formula, symmetry, case, theory, remark, result
HgIr2S4, I-42m, at 300 K, ML-r2SCAN, -, kL (no isotope scattering) 6.5 W/m-K
LuVO4 (lutetium orthovanadate), I4_1/amd, Cl dopant on an O site, ML-HSE06, further charges may be stable, transition level ε(0/+) measured from the VBM 2.97 eV